Approximate values from a learned model for real and hypothetical materials (not calculations).

YH2 deposited on GaP(001) / ML-DFT (r2SCAN) / interface energy E_int: -0.42 J/m²
In0.375Ga0.625As0.8125P0.1875/In0.25Al0.5625Ga0.1875As0.75P0.25 heterojunction on a (110) GaAs substrate / ML-HSE06 with spin–orbit coupling (remark: this method failed a lab check) / conduction band offset (second layer relative to the first layer): 0.37 eV
cubic MgAg(110)/orthorhombic Cs2S3(110) Schottky contact / ML-r2SCAN+rVV10 with HSE06 band edges (remark: this method failed a lab check) / electron Schottky barrier: 1.20 eV
monoclinic BeSiAsP (space group Cc) / ML-DFT (r2SCAN) / average linear thermal expansion coefficient at room temperature: 4.9 10⁻⁶/K
orthorhombic SnGe7S10 (space group Pmmn), neutral V_S, S-rich growth conditions / ML-r2SCAN+D4 / defect formation enthalpy ΔHf: 1.83 eV
rhombohedral SnO(SeO3) (space group R-3m) / ML-hybrid DFT (HSE06) / predicted band gap: 3.71 eV
monoclinic C14H12CuN8S2 (space group C2/c) / ML-r2SCAN+rVV10 / effective mass of holes: 12.1 m_e
trigonal Cs2In2Sb2O7 (space group P-3m1), (10-14) slab / ML-DFT (r2SCAN) / VBM depth below vacuum: 4.87 eV